Machine-learning estimates, not calculations

{"compound": "Mo5Ge3(100) [I4/mcm] on top of V2AlC(0001) [P6_3/mmc]", "method": "ML-r2SCAN+rVV10", "work of separation [J/m²]": 3.63}
{"compound": "BaS(100) [Fm-3m] on top of OsAs2(101) [Pnnm]", "method": "ML-r2SCAN+rVV10", "work of separation [J/m²]": 0.77}
{"compound": "TiAl3(001) [I4/mmm] on top of Mo2C(111) [Pbcn]", "method": "ML-r2SCAN+rVV10", "work of separation [J/m²]": 3.87}
{"compound": "I4/mmm TiAl3(001) on P4/mmm MnPt(001)", "method": "ML-r2SCAN+rVV10", "work of separation [J/m²]": 4.64}
{"compound": "Ag2F(10-10) [P-3m1] on top of GeS(001) [Pnma]", "method": "ML-r2SCAN+rVV10", "remark": "this method failed a lab check: work of separation", "work of separation [J/m²]": 0.7}
{"compound": "ScSi(111) [Cmcm] on top of CuAlSe2(101) [I-42d]", "method": "ML-r2SCAN+rVV10", "remark": "this method failed a lab check: work of separation", "work of separation [J/m²]": 1.11}
{"compound": "Pmn21 Cu2MgSiSe4(010) on I4/mmm Ca4As2O(101)", "method": "ML-r2SCAN+rVV10", "work of separation [J/m²]": 0.92}
{"compound": "TiN(100) [Fm-3m] on top of Ag3PO4(100) [P-43n]", "method": "ML-r2SCAN+rVV10", "remark": "this method failed a lab check: work of separation", "work of separation [J/m²]": 1.78}
{"compound": "Pd5B2(100) [C2/c] on top of MgAl2O4(111) [Fd-3m]", "method": "ML-r2SCAN+rVV10", "remark": "this method failed a lab check: work of separation", "work of separation [J/m²]": 2.35}
{"compound": "Li(110) [Im-3m] on top of SrMg(110) [Pm-3m]", "method": "ML-r2SCAN+rVV10", "work of separation [J/m²]": 1.01}
{"compound": "NbRu(110) [P4/mmm] on top of V2AlC(10-10) [P6_3/mmc]", "method": "ML-r2SCAN+rVV10", "work of separation [J/m²]": 3.15}
{"compound": "Im-3m Li(100) on Cmcm ZrGe2(021)", "method": "ML-r2SCAN+rVV10", "work of separation [J/m²]": 1.79}